Machine-learning estimates for possibly hypothetical materials (not calculations)

ML-r2SCAN+rVV10 run on LuCuMo2O8 [P2/c, No. 13] finished: ΔHf = -2.34 eV/atom
ML-r2SCAN run on Li6Pr2Au2SeO8 [I-42d, No. 122] (remark: without LO-TO splitting) finished: ω_max(Γ) = 643 cm^-1
ML-r2SCAN with HSE06's shift run on 83TeO2–17TiO2 glass (mol%) (remark: a learned potential made the glass; this method failed a lab check) finished: predicted optical band gap (Tauc) = 3.53 eV
ML-r2SCAN run on M-fergusonite erbium niobate, (100) surface plane (remark: 4f levels left out) finished: ionization potential = 7.56 eV